Estimates, from a fitted model

For each compound: ML-estimated E_g [eV]; ML-estimated melting temperature [kelvins]; ML-estimated modulus of rigidity [gigapascals]; ML-estimated thermal conductivity [W/(m K)]; ML-estimated bulk modulus [GPa]
RbSrLuSe3, 3.14 1660 22 1.71 37
Fe3Se2NO11, 2.52 901 25 2.61 60
Ag2GaBS4, 3.14 1120 23 0.71 80
KAlZn2Br2O3, 5.81 1192 16 2.05 32
CuInS1.8Se0.2, 1.37 1279 25 3.11 66
NaNd0.96Tb0.04O2, 5.00 2032 48 2.73 90
CrGeTe2.97O0.03, 0.38 1017 18 1.61 34
Ga3SbAs2, 0.88 1199 42 12.4 68